orthorhombic ReAsTe (Pmn2$_1$, no. 31) was studied in ML-r2SCAN, where its bulk modulus equals 135 GPa. Within ML-r2SCAN, tetragonal Sc$_5$Ni$_4$Ir (P4/mmm, no. 123) is found to have a bulk modulus of 127 GPa. orthorhombic Sc$_5$Mg$_2$Co$_2$ (Cmce, no. 64) was studied in ML-PBEsol, where its bulk modulus equals 62 GPa. Within ML-r2SCAN, rhombohedral Ba$_4$Zn$_7$Ge$_6$Pt$_{11}$Au$_2$ (R3m, no. 160) is found to have a bulk modulus of 99 GPa.